Properties predicted by machine learning for possibly hypothetical materials (not first-principles results).

ML-r²SCAN+rVV10 with HSE06 band edges run on Pt(100)/ZnTiO3(0001) (remark: this method failed a lab check) finished: n-type Schottky barrier height = 2.01 eV
ML-r²SCAN+rVV10 with HSE06 band edges run on ThTe(111)/SnTe(100) (remark: this method failed a lab check) finished: n-type Schottky barrier height = 0.19 eV
ML-r²SCAN+rVV10 with HSE06 band edges run on Ac(111)/Si2N2O(010) (remark: this method failed a lab check) finished: n-type Schottky barrier height = 3.25 eV
ML-r²SCAN+rVV10 with HSE06 band edges run on Sn(100)/CsBr(110) (remark: this method failed a lab check) finished: n-type Schottky barrier height = 2.88 eV
ML-r²SCAN+rVV10 with HSE06 band edges run on Hf2S(0001)/tetragonal GeO2(101) (remark: this method failed a lab check) finished: n-type Schottky barrier height = 0.17 eV
ML-r²SCAN+rVV10 with HSE06 band edges run on cubic La(110)/MnTe(0001) (remark: this method failed a lab check) finished: n-type Schottky barrier height = 0.54 eV
ML-r²SCAN+rVV10 with HSE06 band edges run on Y2C(0001)/Co3O4(111) (remark: this method failed a lab check) finished: n-type Schottky barrier height = 1.17 eV
ML-r²SCAN+rVV10 with HSE06 band edges run on SrHg(110)/CoO(100) (remark: this method failed a lab check) finished: n-type Schottky barrier height = 1.87 eV
ML-r²SCAN+rVV10 with HSE06 band edges run on Im-3m Ta(100) on Cm InGa3N4(010) [wurtzite (11-20)] (remark: this method failed a lab check) finished: n-type Schottky barrier height = 0.18 eV
ML-r²SCAN+rVV10 with HSE06 band edges run on Pm-3m LaB6(111) on Fm-3m Cs2TeCl6(110) (remark: this method failed a lab check) finished: n-type Schottky barrier height = 0.54 eV
ML-r²SCAN+rVV10 with HSE06 band edges run on TaP(101)/cubic BN(110) (remark: this method failed a lab check) finished: n-type Schottky barrier height = 3.03 eV
ML-r²SCAN+rVV10 with HSE06 band edges run on TbTe(100)/CaMg2Sb2(0001) (remark: this method failed a lab check; 4f levels left out) finished: n-type Schottky barrier height = 0.44 eV
ML-r²SCAN+rVV10 with HSE06 band edges run on Fm-3m Au(111) on Cmc21 BaMgF4(010) (remark: this method failed a lab check) finished: n-type Schottky barrier height = 4.18 eV
ML-r²SCAN+rVV10 with HSE06 band edges run on Cmcm Pd3Te2(110) on Pm-3m TlBr(110) (remark: this method failed a lab check) finished: n-type Schottky barrier height = 0.55 eV
ML-r²SCAN+rVV10 with HSE06 band edges run on Im-3m Mo(110) on P63mc CdSe(10-10) (remark: this method failed a lab check) finished: n-type Schottky barrier height = -0.10 eV
ML-r²SCAN+rVV10 with HSE06 band edges run on Ni(110)/Pr2O2Te(101) (remark: this method failed a lab check; 4f levels left out) finished: n-type Schottky barrier height = 1.06 eV